At the ML-r2SCAN with HSE06 band edges level, an O interstitial (Oᵢ) in sillenite-type Bi₁₂TiO₂₀ (optimal growth conditions for forming the defect) (remark: further charges may be stable) shows an E_form (EF at midgap) of 1.62 eV.
According to ML-r2SCAN with HSE06 band edges, the H interstitial (Hᵢ) in MgSnTeO₆ [No. 149] (optimal growth conditions for forming the defect) (remark: further charges may be stable) has an E_form (EF at midgap) of -0.18 eV.
According to ML-r2SCAN with HSE06 band edges, a S substitutional on O (S_{O}) in LiCa₂Si₃O₈(OH) [No. 2] (optimal growth conditions for forming the defect) (remark: further charges may be stable) has an E_form (EF at midgap) of 2.25 eV.
At the ML-r2SCAN with HSE06 band edges level, interstitial Li in LaScO3 [Pnma] (in the growth that favours it most) (remark: further charges may be stable) shows an E_form (EF at midgap) of 0.05 eV.